A fitted model's guesses for possibly hypothetical materials (not simulated directly):

With ML-r2SCAN, against HSE06's band edges, we obtain for a Ni dopant on a Cu site in DyCuOSe [P4/nmm] (remark: 4f levels left out) a deepest defect energy level (above the VBM or below the CBM, whichever is closer) of 0.91 eV.

With ML-r2SCAN+rVV10, against HSE06's band edges, we obtain for interstitial K in Cu2BeSiTe4 [Pc] a deepest defect energy level (above the VBM or below the CBM, whichever is closer) of 0.322 eV.

Calculations on a Zn dopant on a H site in Cs2Na(NH2)3 [P4_2/m] with ML-r2SCAN, against HSE06's band edges yield a deepest defect energy level (above the VBM or below the CBM, whichever is closer) of 1.34 eV.

Calculations on a La dopant on a Zr site in ZrO2 [Pca2_1] with ML-r2SCAN, against HSE06's band edges yield a deepest defect energy level (above the VBM or below the CBM, whichever is closer) of 0.87 eV.

Calculations on a Hf dopant on a Ga site in GaAs [F-43m] with ML-r2SCAN, against HSE06's band edges yield a deepest defect energy level (above the VBM or below the CBM, whichever is closer) of 0.269 eV.

With ML-r2SCAN, against HSE06's band edges, we obtain for a S dopant on a N site in LiGe2N3 [Cmc2_1] a deepest defect energy level (above the VBM or below the CBM, whichever is closer) of 0.80 eV.

Calculations on interstitial H in Ba2Si5N8 [Pmn2_1] with ML-r2SCAN, against HSE06's band edges yield a deepest defect energy level (above the VBM or below the CBM, whichever is closer) of 1.28 eV.

Calculations on a Zr dopant on a vanadium site in ScVO4 [I4_1/amd] with ML-r2SCAN, against HSE06's band edges yield a deepest defect energy level (above the VBM or below the CBM, whichever is closer) of 1.39 eV.

With ML-r2SCAN, against HSE06's band edges, we obtain for an As dopant on a Se site in SeS3 [P2_1/c] a deepest defect energy level (above the VBM or below the CBM, whichever is closer) of 1.07 eV.

With ML-r2SCAN, against HSE06's band edges, we obtain for interstitial Sr in ZnInAlO4 [Cmcm] a deepest defect energy level (above the VBM or below the CBM, whichever is closer) of 0.52 eV.

With ML-r2SCAN, against HSE06's band edges, we obtain for a Be dopant on an Al site in CdAlPS [R3m] a deepest defect energy level (above the VBM or below the CBM, whichever is closer) of 0.52 eV.

With ML-r2SCAN, against HSE06's band edges, we obtain for Zn on Ga's site in CaGa2O4 [P21/c] a deepest defect energy level (above the VBM or below the CBM, whichever is closer) of 1.88 eV.

Calculations on interstitial Mg in LuYAl2O6 [Pmn2_1] with ML-r2SCAN, against HSE06's band edges yield a deepest defect energy level (above the VBM or below the CBM, whichever is closer) of 1.48 eV.

With ML-r2SCAN, against HSE06's band edges, we obtain for a Co dopant on a Zn site in Cu2ZnSiTe2Se2 [C2] a deepest defect energy level (above the VBM or below the CBM, whichever is closer) of 0.377 eV.

Calculations on interstitial H in CuInSnSe4 [I-4] with ML-r2SCAN, against HSE06's band edges yield a deepest defect energy level (above the VBM or below the CBM, whichever is closer) of 0.281 eV.

Calculations on interstitial Pt in InBr [Cmcm] with ML-r2SCAN, against HSE06's band edges yield a deepest defect energy level (above the VBM or below the CBM, whichever is closer) of 0.49 eV.

Calculations on an As dopant on a Se site in HfOSe [P2_13] with ML-r2SCAN, against HSE06's band edges yield a deepest defect energy level (above the VBM or below the CBM, whichever is closer) of 1.00 eV.

With ML-r2SCAN, against HSE06's band edges, we obtain for interstitial Sc in Al4Si3O12 [I-42d] a deepest defect energy level (above the VBM or below the CBM, whichever is closer) of 2.50 eV.

Calculations on interstitial In in Sc2WO6 [P2/c] with ML-r2SCAN, against HSE06's band edges yield a deepest defect energy level (above the VBM or below the CBM, whichever is closer) of 1.27 eV.

Calculations on interstitial C in FeMn [P213] with ML-r2SCAN, against HSE06's band edges yield a deepest defect energy level (above the VBM or below the CBM, whichever is closer) of 0.60 eV.

With ML-r2SCAN+rVV10, against HSE06's band edges, we obtain for interstitial P in MgCdGe2As4 [I-4] a deepest defect energy level (above the VBM or below the CBM, whichever is closer) of 0.390 eV.

With ML-r2SCAN, against HSE06's band edges, we obtain for interstitial H in Mg2ZnO3 [P-3m1] a deepest defect energy level (above the VBM or below the CBM, whichever is closer) of 0.62 eV.

With ML-r2SCAN, against HSE06's band edges, we obtain for interstitial K in Sn2O(SO4) [P-42_1c] a deepest defect energy level (above the VBM or below the CBM, whichever is closer) of 1.45 eV.